Compound & Space group & Method & Magnitude of the spin polarization at the Fermi level [%] \\
\hline
monoclinic Pa$_3$V$_2$Te$_4$ & Cm & ML-DFT-r2SCAN & 1 \\
orthorhombic Cs$_2$Ir$_5$O$_{10}$ & Amm2 & ML-DFT-r2SCAN & 9 \\
monoclinic Co$_2$BiAsRu$_2$ & P2/m & ML-r2SCAN+rVV10 & 2 \\
monoclinic Y$_6$Mn$_3$Hg$_3$Au & Pm & ML-DFT-r2SCAN & 1 \\